Surrogate-model predictions

compound  theory  remark  result
α-V₃S(110)/orthorhombic CaSO₄(010) stack  estimated r2SCAN+rVV10  this method failed a lab check: work of separation  separation work 0.55 J/m²
Cu3Au(111) on PbF2(110) (fluorite structure)  estimated r2SCAN+rVV10  this method failed a lab check: a work of adhesion's change between two substrates  ideal work of separation (W_sep) 0.51 J/m²
R-3m Pt2Te3(0001) on Pnma Ir2Si(001)  estimated r2SCAN+rVV10  -  separation work 1.42 J/m²
cubic MgAg(100)/body-centered tetragonal In(110) stack  estimated r2SCAN+rVV10  -  separation work 1.83 J/m²
I4/mcm Mo5Ge3(110) on Pm-3m NbO(110)  estimated r2SCAN+rVV10  -  separation work 2.34 J/m²
cubic Ge(110)/trigonal BeF₂(011̄1) stack  estimated r2SCAN+rVV10  -  separation work 0.6 J/m²
orthorhombic Ag₂SO₄(011)/cubic Cs₂PbCl₆(110) stack  estimated r2SCAN+rVV10  -  separation work 0.29 J/m²
hexagonal Hf(101̄0)/trigonal Ta₂C(101̄0) stack  estimated r2SCAN+rVV10  -  separation work 7.58 J/m²
P42/ncm AuI(001) on Fm-3m BaSe(100)  estimated r2SCAN+rVV10  -  separation work 0.28 J/m²
P4132 Nb3Al2C(110) on Fm-3m SrF2(110)  estimated r2SCAN+rVV10  this method failed a lab check: work of separation  separation work 0.9 J/m²
cubic FeSi(100)/hexagonal MoSe₂(0001) stack  estimated r2SCAN+rVV10  -  separation work 0.79 J/m²
β-BeO₂H₂(001)/SiC(110) [F4̄3m] stack  estimated r2SCAN+rVV10  -  separation work 2.86 J/m²
R-3m MoB2(10-14) on P6/mmm NbB2(0001)  estimated r2SCAN+rVV10  -  separation work 5.03 J/m²
rutile RuO₂(100)/orthorhombic Sn₂S₃(101) stack  estimated r2SCAN+rVV10  this method failed a lab check: work of separation  separation work 0.45 J/m²
F-43m TiPtGe(100) on P4/nmm SnO(001)  estimated r2SCAN+rVV10  -  separation work 1.16 J/m²
interface between Pt₃Sn(111) and AlN(101̄0)  estimated r2SCAN+rVV10  this method failed its lab check  ideal work of separation (W_sep) 2.47 J/m²
cubic PtSn₂(111)/orthorhombic Cu₃Sn(100) stack  estimated r2SCAN+rVV10  -  separation work 1.4 J/m²
P42/mmc PtS(110) on P21/m ZrS3(001)  estimated r2SCAN+rVV10  -  separation work 0.47 J/m²
P4/nmm ZrSiS(001) on Fm-3m Ir(100)  estimated r2SCAN+rVV10  -  separation work 2.5 J/m²
monoclinic BiScO₃(010)/tetragonal SnO₂(100) stack  estimated r2SCAN+rVV10  -  separation work 1.94 J/m²
orthorhombic VB(010)/orthorhombic LaRh(001) stack  estimated r2SCAN+rVV10  -  separation work 3.36 J/m²
hexagonal TiB₂(101̄2)/hexagonal Ti(0001) stack  estimated r2SCAN+rVV10  -  separation work 5.51 J/m²
cubic LaPd₃(111)/PbFCl-type BaHCl(001) stack  estimated r2SCAN+rVV10  this method failed a lab check: work of separation  separation work 0.56 J/m²
cubic InAs(110)/trigonal SiO₂(101̄1) stack  estimated r2SCAN+rVV10  -  separation work 1.12 J/m²
tetragonal Mo₂B(211)/cubic PbSe(110) stack  estimated r2SCAN+rVV10  this method failed a lab check: work of separation  separation work 1.93 J/m²
tetragonal PbTiO₃(100)/orthorhombic Sr₂Nb₂O₇(010) stack  estimated r2SCAN+rVV10  -  separation work 1.31 J/m²
I4/mmm TiAl3(101) on C2/c LuNbO4(010)  estimated r2SCAN+rVV10  this method failed a lab check: work of separation  separation work 1.43 J/m²
hexagonal Ru₂B₃(101̄2)/L12 Ni₃Si(110) stack  estimated r2SCAN+rVV10  -  separation work 4.76 J/m²
orthorhombic Ni₃B(010)/fluorite-type NiSi₂(111) stack  estimated r2SCAN+rVV10  -  separation work 4.46 J/m²
hexagonal SrPd₅(112̄1)/hexagonal GaN(101̄0) stack  estimated r2SCAN+rVV10  this method failed a lab check: work of separation  separation work 2.29 J/m²
Pmmn Cu3Sn(021) on Pnnm Zr2Se(010)  estimated r2SCAN+rVV10  -  separation work 2.49 J/m²
antiperovskite Ti₃AlN(110)/tetragonal CuAlS₂(110) stack  estimated r2SCAN+rVV10  this method failed a lab check: work of separation  separation work 2.8 J/m²